Machine-learning estimates, not calculations

crystal, method, remark, work of interfacial separation [J/m^2]
tetragonal PdHg(110)/tetragonal TiSb2(110) stack, ML-predicted r²SCAN+rVV10, -, 1.78
Pnma Nb2C(100) on P212121 Ag2SiO3(010), ML-predicted r²SCAN+rVV10, this method failed a lab check: work of separation, 3.16
L12 ThRh3(110)/B1 ThSe(100) stack, ML-predicted r²SCAN+rVV10, -, 3.44
Immm Nb3B4(101) on P63/mmc Zr(10-10), ML-predicted r²SCAN+rVV10, -, 5.29